Neural-network predictions for possibly hypothetical materials (not first-principles results):

Compound  Space group  Case  Functional  Remark  Result
CsNaGa2H8  R-3  -  ML-r²SCAN  -  shear modulus μ 6 GPa
Ta2NiSe6 bilayer  -  -  ML-r2SCAN+rVV10  this method failed a lab check  separation work 0.34 J/m2
interface between Au(001) and ZrSi2(001) (C49 type)  -  -  ML-r2SCAN+rVV10  this method failed a lab check  work of interfacial separation per unit area 2.7 J/m2
interface between Al(001) and Pb-terminated PbTiO3(100) (tetragonal perovskite type)  -  -  ML-r2SCAN+rVV10 with HSE06 band edges  -  Schottky barrier Φn 0.9 eV
amorphous Ge77Al23 oxide  -  -  ML-HSE06  a learned potential made the glass  estimated band gap including tail states 4.7 eV
CsPTeO5  P-1  (010) facet  ML-r²SCAN  -  E_surf 0.2 J/m2
Zr3Nb/a-SiO2  -  -  ML-r²SCAN  a learned potential made the glass  rigid work of separation 3.1 J/m2
amorphous Mg82Si11Hf7 oxide  -  -  ML-r2SCAN+rVV10  a learned potential made the glass  energy of formation from the elements -3.0 eV atom⁻¹
Hf4CuPd5Sn4  P-42m  -  ML-r²SCAN  -  B0 141 GPa
Lu3V2Si6Ru6Pt6  P3m1  (11-20) surface  ML-r²SCAN  -  electron work function 4.4 eV
interface between Al(111) and SnO2-terminated BaSnO3(001) (cubic perovskite type)  -  -  ML-r2SCAN+rVV10 with HSE06 band edges  -  Schottky barrier Φn -0.5 eV
Zn(0001)/single-layer PtTe2 contact  -  -  ML-r2SCAN+rVV10 with HSE06 band edges  this method failed a lab check  Schottky barrier Φn 0.6 eV
amorphous Mo82Ta18 oxide  -  -  ML-r2SCAN+rVV10  a learned potential made the glass  volumetric mass density 5.0 g/cm3
RuSiO4  I4_1md  -  ML-HSE06  -  optical dielectric constant 6.4
CuMg12BS14  P1  (01-2) surface  ML-r²SCAN  -  E_surf 0.6 J/m2
a-HfNbTaOx (Hf:Nb:Ta = 58:24:18)  -  -  ML-r2SCAN+rVV10  a learned potential made the glass  E 118 GPa